# ML estimates for real and hypothetical materials (not first-principles results)

ML-r2SCAN+rVV10 gives the 1T-TaS₂/ML Bi₂Te₃ contact an unrelaxed W_sep of 0.3 J/m^2.
ML-r2SCAN+rVV10 predicts that the TiN(110)/ML MoS₂ contact has an unrelaxed W_sep of 1.3 J/m^2.
ML-r2SCAN+rVV10 predicts that monolayer PbI2 on Nb2CS2 has an unrelaxed W_sep of 0.2 J/m^2.
ML-r2SCAN+rVV10 gives the Sc(0001)/ML WSe₂ contact an unrelaxed W_sep of 1.8 J/m^2.
ML-r2SCAN+rVV10 gives the Re(0001)/ML GaTe contact an unrelaxed W_sep of 1.2 J/m^2.
ML-r2SCAN+rVV10 gives monolayer SnO on Sn(101) an unrelaxed W_sep of 0.3 J/m^2.
ML-r2SCAN+rVV10 gives the Pt₃Sn(111)/ML WSe₂ contact an unrelaxed W_sep of 0.8 J/m^2.
ML-r2SCAN+rVV10 gives monolayer BiOBr on AuAl2(111) an unrelaxed W_sep of 0.3 J/m^2.
ML-r2SCAN+rVV10 gives the Ca₂N/ML WSe₂ contact an unrelaxed W_sep of 1.4 J/m^2.
ML-r2SCAN+rVV10 gives the VTe₂/ML InSe contact an unrelaxed W_sep of 0.2 J/m^2.
ML-r2SCAN+rVV10 gives monolayer HfSe2 on Ta2Se an unrelaxed W_sep of 0.4 J/m^2.
ML-r2SCAN+rVV10 gives the ZrC(100)/ML MoSe₂ contact an unrelaxed W_sep of 0.6 J/m^2.
ML-r2SCAN+rVV10 predicts that the Ru(101̄0)/ML InSe contact has an unrelaxed W_sep of 3.7 J/m^2.
ML-r2SCAN+rVV10 gives the Nb(110)/ML PdSe₂ contact an unrelaxed W_sep of 5.3 J/m^2.
ML-r2SCAN+rVV10 gives the Ru(101̄0)/ML arsenene contact an unrelaxed W_sep of 3.6 J/m^2.
ML-r2SCAN+rVV10 gives the Cu₃Au(111)/ML WSSe (Se side down) contact an unrelaxed W_sep of 0.6 J/m^2.